Machine-learning estimates, not calculations

With ML-r2SCAN+rVV10, we obtain for R-3m RbLaS2(0001) on Fm-3m Rb2PbCl6(111) an ideal work of separation (W_sep) of 0.42 J m-2.
Calculations on NdHg (111) with a WB2 (0001) overlayer with ML-r2SCAN+rVV10 yield an ideal work of separation (W_sep) of 3.32 J m-2.
Calculations on the interface between Pb (001) and YSi (010) with ML-r2SCAN+rVV10 (remark: this method has passed no lab check, and failed one on pairs that react) yield a separation work of 1.3 J m-2.
With ML-r2SCAN+rVV10, we obtain for AlB2 (0001) with a V (100) overlayer an ideal work of separation (W_sep) of 5.05 J m-2.